Rough figures, taken from calculations and perturbed at random.

For a vacancy of Hf next to a vacancy of O in monoclinic HfO2 (P21/c) (remark: v_Hf(-4) may not be converged), the approximate PBE0 binding energy (positive if they attract) (v_Hf(-4) + v_O(+2) → v_Hf–v_O(-2)) is about 3.67 eV.
Property: binding energy (positive if they attract) (Sc_Si(-1) + v_C(-1) → Sc_Si–v_C(-2)); system: the Sc(Si)–V(C) pair in 4H-CSi; approximate DFT (r2SCAN) value: 2.19 eV.
Checked the approximate hybrid DFT (HSE06) binding energy (positive if they attract) (C_As(-1) + Si_Ga(+1) → C_As–Si_Ga(0)) for the C(As)–Si(Ga) pair in ZB AsGa and got about 0.44 eV.
The approximate hybrid DFT (HSE06) functional places the binding energy (positive if they attract) (Li_Mg(0) + Li_Mg(0) → Li_Mg–Li_Mg(0)) for the Li(Mg)–Li(Mg) pair in periclase (MgO) at about 0.04 eV.
System: the Si(Zr)–F(i) pair in monoclinic O2Zr (P21/c, #14) (remark: Si_Zr–F_i(+1) can rearrange into a lower defect; Si_Zr–F_i can rearrange into a lower defect; the host may rearrange around Si_Zr–F_i(+1); the host may rearrange around F_i(0); F_i can rearrange into a lower defect); functional: approximate DFT (r2SCAN); binding energy (positive if they attract) (Si_Zr(+1) + F_i(0) → Si_Zr–F_i(+1)): 0.52 eV.
For the S(O)–H(i) pair in m-HfO2 (remark: a level of S_O–H_i may be missing), we find the approximate DFT (r2SCAN) binding energy (positive if they attract) (S_O(+2) + H_i(+1) → S_O–H_i(+3)) to be about -0.10 eV.
With exchange and correlation described by approximate PBE0, the binding energy (positive if they attract) (C_Al(+2) + O_i(+1) → C_Al–O_i(+3)) for the C(Al)–O(i) pair in corundum (Al2O3) (remark: the host may rearrange around C_Al–O_i(+3)) is 0.89 eV.
Within the approximate hybrid DFT (HSE06) approximation, the binding energy (positive if they attract) (Fermi level at mid-gap) for Sn on In's site next to W on In's site in bixbyite In2O3 (Ia-3) takes the value about -0.6 eV.
The approximate hybrid DFT (HSE06) value of the binding energy (positive if they attract) (Fermi level at mid-gap) for the C(Ga)–Ca(Ga) pair in alpha-GaN is about 1.82 eV.
Based on approximate hybrid DFT (HSE06), the binding energy (positive if they attract) (Sn_In(+1) + v_In(-1) → Sn_In–v_In(0)) for the Sn(In)–V(In) pair in zincblende InP (remark: Sn_In–v_In(0) can rearrange into a lower defect; Sn_In–v_In can rearrange into a lower defect; v_In can rearrange into a lower defect) is estimated at about 0.34 eV.
Approximate hybrid DFT (HSE06) | the Sb(Si)–Si(i) pair in diamond cubic Si (remark: the host may rearrange around Sb_Si–Si_i(-1)) | binding energy (positive if they attract) (Fermi level at the conduction band's bottom) | 0.37 eV
The approximate PBE0 binding energy (positive if they attract) (N_O(-1) + S_O(0) → N_O–S_O(-1)) for N on O's site next to S on O's site in wurtzite ZnO (P63mc) (remark: N_O–S_O can rearrange into a lower defect) is about 0.2 eV.
As for S on O's site next to Zr on Si's site in alpha-quartz SiO2 (P3221) (remark: some electrons of S_O–Zr_Si(-2) may be the host's own), the binding energy (positive if they attract) (Fermi level at the conduction band's bottom) with approximate hybrid DFT (HSE06) comes out at about 1.6 eV.
The value we adopt for the approximate hybrid DFT (HSE06) binding energy (positive if they attract) (Hf_Al(0) + S_N(+1) → Hf_Al–S_N(+1)) of the Hf(Al)–S(N) pair in wurtzite AlN (P63mc, #186) is about 0.57 eV.
The binding energy (positive if they attract) (S_O(-1) + W_Hf(-3) → S_O–W_Hf(-4)) that approximate hybrid DFT (HSE06) assigns to the S(O)–W(Hf) pair in monoclinic HfO2 (remark: some electrons of S_O–W_Hf(-4) may be the host's own; some electrons of W_Hf(-3) may be the host's own; a level of S_O–W_Hf may be missing) is about 1.01 eV.
According to approximate hybrid DFT (HSE06), the binding energy (positive if they attract) (Fermi level at the conduction band's bottom) for the C(Al)–V(O) pair in alpha-Al2O3 (remark: C_Al–v_O(-4) can rearrange into a lower defect; C_Al–v_O(-4) may not be converged; C_Al–v_O can rearrange into a lower defect; the host may rearrange around C_Al–v_O(-4); the host may rearrange around C_Al(-3)) equals about 2.5 eV.
